Predictions of a model fitted to DFT for known or invented materials (not calculations):

Hf₃La₂BaO₁₀ (Cmcm) by ML-DFT-r2SCAN -> rate of change of the band gap with pressure 1 meV/GPa
ZnBF₅ (C2/c) by ML-r2SCAN+U -> rate of change of the band gap with pressure 9 meV/GPa
AlSnNa₂Se₂S₂ (P1) by ML-DFT-r2SCAN -> rate of change of the band gap with pressure -21 meV/GPa
Zn₄La₆O₁₃ (P1̄) by ML-DFT-r2SCAN -> rate of change of the band gap with pressure 12 meV/GPa
BaMnGeSe4 (P21) by ML-r2SCAN+rVV10 -> rate of change of the band gap with pressure -53 meV/GPa
ZrAl₂O₅ (P2₁) by ML-DFT-r2SCAN -> rate of change of the band gap with pressure 8 meV/GPa
MoMgLa₂O₆ (P1̄) by ML-DFT-r2SCAN -> rate of change of the band gap with pressure -5 meV/GPa
CrNiSbF₆ (C2/c) by ML-r2SCAN+U -> rate of change of the band gap with pressure -19 meV/GPa
LiSbS₂ (C2/m) by ML-DFT-r2SCAN -> rate of change of the band gap with pressure -130 meV/GPa
SrAl₂P₄O₁₄ (P1̄) by ML-DFT-r2SCAN -> rate of change of the band gap with pressure 69 meV/GPa
CrLiSe₂ (P3̄m1) by ML-DFT-r2SCAN -> rate of change of the band gap with pressure -7 meV/GPa
CrInMgO₄ (Imma) by ML-DFT-r2SCAN -> rate of change of the band gap with pressure 22 meV/GPa
ordered Sr₀.₂Ca₀.₈Se (I4/mmm) by ML-r2SCAN+rVV10 -> rate of change of the band gap with pressure -46 meV/GPa
AlTaMg₂Sr₃N₆ (Cmcm) by ML-DFT-r2SCAN -> rate of change of the band gap with pressure 14 meV/GPa
CsH₅P₂O₆ (C2/c) by ML-DFT-r2SCAN -> rate of change of the band gap with pressure 155 meV/GPa
Rb2Sr4Mg4As5P (P1) by ML-DFT-r2SCAN -> rate of change of the band gap with pressure 51 meV/GPa
In(SO4)(OH) (C2/c) by ML-DFT-r2SCAN -> rate of change of the band gap with pressure 80 meV/GPa
AgCaF₆ (C2/m) by ML-r2SCAN+U -> rate of change of the band gap with pressure -15 meV/GPa
Bi₃IrS₆ (P2₁/m) by ML-r2SCAN+rVV10 -> rate of change of the band gap with pressure 7 meV/GPa
W₁₆Zr₈O₆₃Te (R3) by ML-DFT-r2SCAN -> rate of change of the band gap with pressure -13 meV/GPa
ordered Mg₀.₈Zn₀.₂P (Pbam) by ML-r2SCAN+rVV10 -> rate of change of the band gap with pressure -2 meV/GPa
SeS2 (Fdd2) by ML-DFT-r2SCAN -> rate of change of the band gap with pressure -130 meV/GPa
AgYCa₂Te₅ (Pnma) by ML-DFT-r2SCAN -> rate of change of the band gap with pressure -27 meV/GPa